Estimates, from a fitted model

For each compound: ML-estimated enthalpy of formation ΔH_f [eV/atom]; ML-estimated melting point T_m [kelvin]
LiH0.294Cl1.666 is -1.59, 447
bismuth lead oxide (Bi2Pb2O7) is -1.11, 1281
intermetallic IrHf12 is -0.22, 2012
lithium praseodymium zirconium oxide (Li4Pr6Zr8O27) is -3.59, 2180
sodium silver rhenium oxide (Na0.3Ag0.7ReO4) is -1.44, 738
Ge2MnS4 [No. 227] is -0.59, 968
Sr2Zr3Sn2O12 is -3.14, 2233
intermetallic Lu39Zr3Al2Pt4 is -0.35, 1597